Machine-learning estimates, not calculations

We ran surrogate HSE06 on the Cr_i defect with the Mn_i defect as its nearest neighbour in alpha-GaN and found that its binding energy for Cr_i(0) + Mn_i(0) → Cr_i–Mn_i(0) is 1.03 eV.